Surrogate-model predictions

crystal & theory & remark & work of separation W_sep [J/m²] \\
\hline
Ca(111) on TiAl-ended Ti3AlC(111) (antiperovskite structure) & ML-predicted r2SCAN+rVV10 & this method has passed no lab check, and failed one on pairs that react & 2.03 \\
Pm-3m ZrRu(100) on Pm-3m Cu3Au(100) & ML-predicted r2SCAN+rVV10 & - & 3.63 \\
TiTe₂ (0001) on a MgCu₂ (111) substrate & ML-predicted r2SCAN+rVV10 & - & 1.2 \\
interface between Zn (0001) and W₂B (101) & ML-predicted r2SCAN+rVV10 & this method has passed no lab check, and failed one on pairs that react & 3.18 \\